Estimated by a model fitted to DFT

ML-predicted DFT-HSE06 gives an I-for-O substitution complexed with the O self-interstitial in HfO2 [Pca2_1] an E_b (neutral pair from neutral constituents, energy released on pairing) of 3.33 eV.

ML-DFT-HSE06 predicts that an Ag-for-Ga substitution complexed with a N vacancy defect in wurtzite GaN [P6_3mc] (remark: shallow levels aren't counted) has a (0/+) charge transition level above the VBM of 1.23 eV.

ML-predicted DFT-HSE06 predicts that interstitial Cr complexed with interstitial Cr in diamond cubic Si [Fd-3m] has an E_b (Cr_i[0] + Cr_i[+] -> (Cr_i–Cr_i)[+], energy released on pairing) of 0.83 eV.

estimated DFT-HSE06 predicts that C on Si's site next to Li on Si's site in α-quartz SiO2 [P3221] (remark: shallow levels aren't counted) has a (+/2+) charge transition level below the CBM of 7.25 eV.

surrogate DFT-HSE06 gives diffusion of Ga-site Ta via Ga vacancies in β-Ga2O3 (1- charge state) a migration barrier of 2.46 eV.

ML-estimated DFT-r2SCAN predicts that Co interstitial migration in 3C-SiC (2+ charge state) has a migration barrier of 2.43 eV.

ML-predicted DFT-HSE06 predicts that P on C's site next to interstitial Cr in C [Fd-3m] (remark: shallow levels aren't counted) has a (-/0) charge transition level above the VBM of 4.46 eV.

ML-predicted DFT-HSE06 predicts that a Ga-for-Al substitution complexed with a W-for-Al substitution in θ-Al2O3 [C2/m] has an E_b (Ga_Al[0] + W_Al[0] -> (Ga_Al–W_Al)[0], energy released on pairing) of -0.06 eV.